Rb6Si10O23 (space group P-62m) | ML-r2SCAN shifted to the HSE06 gap | direct-transition absorption coefficient α(589 nm) 0.0 per μm
CaLa2O4 (space group Pnma) | ML-r2SCAN meta-GGA | highest polar longitudinal optical phonon frequency 586 cm^-1
GdPt2Rh (space group Fm-3m), (111) surface | ML-r2SCAN meta-GGA | tensile surface stress τ averaged over in-plane directions 3.15 N/m
Pm-3m TmIn3(110) on P63/mmc MoTe2(0001) | ML-r2SCAN+rVV10 | interfacial dipole -0.59 eV